Estimates for ideal, clean interfaces

{"formula": "Fd-3m YPt2(100) on C2/m CuAl(001)", "xc": "ML-predicted r2SCAN+rVV10", "work of separation [J/m²]": 3.19}
{"formula": "Ti(0001) on N-ended Ti3AlN(111) (antiperovskite structure)", "xc": "ML-predicted r2SCAN+rVV10", "remark": "this method has passed no lab check, and failed one on pairs that react", "work of separation [J/m²]": 4.52}
{"formula": "cubic NiSi2 (111) on top of cubic Cr3Si (111)", "xc": "ML-predicted r2SCAN+rVV10", "work of separation [J/m²]": 4.82}
{"formula": "Li (110) on top of ScPO4 (100) (zircon structure)", "xc": "ML-predicted r2SCAN+rVV10", "remark": "this method failed a lab check: a work of adhesion's change between two substrates", "work of separation [J/m²]": 1.09}
{"formula": "I4/mcm Hf2Ge(101) on I4/mmm CaO2(001)", "xc": "ML-predicted r2SCAN+rVV10", "remark": "this method failed a lab check: work of separation", "work of separation [J/m²]": 8.22}
{"formula": "orthorhombic Hf3AlN (001) on top of orthorhombic ZrGe2 (021)", "xc": "ML-predicted r2SCAN+rVV10", "work of separation [J/m²]": 2.83}
{"formula": "orthorhombic Rb2S3 (010) on top of tetragonal ZnAl2Se4 (100)", "xc": "ML-predicted r2SCAN+rVV10", "work of separation [J/m²]": 0.29}
{"formula": "hexagonal WC (10-10) on top of orthorhombic TiB (210)", "xc": "ML-predicted r2SCAN+rVV10", "work of separation [J/m²]": 4.9}
{"formula": "tetragonal HfSiS (001) on top of orthorhombic Bi2GeO5 (100)", "xc": "ML-predicted r2SCAN+rVV10", "remark": "this method failed a lab check: work of separation", "work of separation [J/m²]": 0.74}
{"formula": "tetragonal MoSi2 (110) on top of hexagonal BaAgP (11-20)", "xc": "ML-predicted r2SCAN+rVV10", "remark": "this method failed a lab check: work of separation", "work of separation [J/m²]": 1.69}
{"formula": "cubic TiRe (110) on top of trigonal CaMg2As2 (0001)", "xc": "ML-predicted r2SCAN+rVV10", "remark": "this method failed a lab check: work of separation", "work of separation [J/m²]": 1.79}
{"formula": "Ama2 Sr2SnS4(100) on Fd-3m Ca2Nb2O7(110)", "xc": "ML-predicted r2SCAN+rVV10", "work of separation [J/m²]": 0.83}
{"formula": "tetragonal TiAl (110) on top of orthorhombic TiB (001)", "xc": "ML-predicted r2SCAN+rVV10", "work of separation [J/m²]": 3.55}
{"formula": "cubic MgAu (100) on top of orthorhombic Ba5Sb4 (100)", "xc": "ML-predicted r2SCAN+rVV10", "remark": "this method failed a lab check: work of separation", "work of separation [J/m²]": 1.54}
{"formula": "tetragonal Ta4N5 (001) on top of cubic Tl2PtCl6 (100)", "xc": "ML-predicted r2SCAN+rVV10", "remark": "this method failed a lab check: work of separation", "work of separation [J/m²]": 0.82}
{"formula": "cubic Ta (100) on top of tetragonal Y2Ge2O7 (001)", "xc": "ML-predicted r2SCAN+rVV10", "remark": "this method failed a lab check: work of separation", "work of separation [J/m²]": 2.96}
{"formula": "trigonal Co2AlSi2 (0001) on top of monoclinic NbAs2 (20-1)", "xc": "ML-predicted r2SCAN+rVV10", "work of separation [J/m²]": 1.92}
{"formula": "Fd-3m Ti2C(110) on I-42d AgInS2(101)", "xc": "ML-predicted r2SCAN+rVV10", "remark": "this method failed a lab check: work of separation", "work of separation [J/m²]": 3.81}
{"formula": "tetragonal Ga2AsP (100) [zincblende (110)] on top of SiO2 (100) [P41212]", "xc": "ML-predicted r2SCAN+rVV10", "work of separation [J/m²]": 1.63}
{"formula": "orthorhombic PdSi (101) on top of orthorhombic IrGe (101)", "xc": "ML-predicted r2SCAN+rVV10", "work of separation [J/m²]": 3.58}
{"formula": "TiAl (101) on top of Nb-terminated NbB2 (0001) (aluminium diboride structure)", "xc": "ML-predicted r2SCAN+rVV10", "remark": "this method has passed no lab check, and failed one on pairs that react", "work of separation [J/m²]": 4.51}
{"formula": "Immm RbO(011) on P-3m1 La2O3(0001)", "xc": "ML-predicted r2SCAN+rVV10", "work of separation [J/m²]": 0.26}
{"formula": "cubic ZrMo2 (111) on top of hexagonal Os (0001)", "xc": "ML-predicted r2SCAN+rVV10", "work of separation [J/m²]": 6.23}
{"formula": "hexagonal Co (10-10) on top of tetragonal Nb5Te4 (100)", "xc": "ML-predicted r2SCAN+rVV10", "work of separation [J/m²]": 1.56}
{"formula": "Ga (010) on top of YVO4 (110) (zircon structure)", "xc": "ML-predicted r2SCAN+rVV10", "remark": "this method failed a lab check: a work of adhesion's change between two substrates", "work of separation [J/m²]": 0.61}
{"formula": "Sn (100) on top of O-terminated PtCoO2 (01−11) (delafossite structure)", "xc": "ML-predicted r2SCAN+rVV10", "remark": "this method has passed no lab check, and failed one on pairs that react", "work of separation [J/m²]": 1.89}
{"formula": "CoAl(110) on Zr-ended Zr2SnC(0001) (211 MAX structure)", "xc": "ML-predicted r2SCAN+rVV10", "remark": "this method has passed no lab check, and failed one on pairs that react", "work of separation [J/m²]": 4.22}
{"formula": "hexagonal Ru2B3 (10-10) on top of hexagonal MoP (10-11)", "xc": "ML-predicted r2SCAN+rVV10", "work of separation [J/m²]": 4.38}
{"formula": "tetragonal CuAu (101) on top of orthorhombic AlTaO4 (001)", "xc": "ML-predicted r2SCAN+rVV10", "remark": "this method failed a lab check: work of separation", "work of separation [J/m²]": 1.04}
{"formula": "hexagonal YB2 (10-10) on top of hexagonal ZnS (0001)A [4H polytype]", "xc": "ML-predicted r2SCAN+rVV10", "remark": "this method failed a lab check: work of separation", "work of separation [J/m²]": 2.06}
{"formula": "cubic Al (100) on top of tetragonal LaCuOS (101)", "xc": "ML-predicted r2SCAN+rVV10", "remark": "this method failed a lab check: work of separation", "work of separation [J/m²]": 1.09}
{"formula": "cubic Pt (111) on top of cubic Na2Te (111)", "xc": "ML-predicted r2SCAN+rVV10", "remark": "this method failed a lab check: work of separation", "work of separation [J/m²]": 1.07}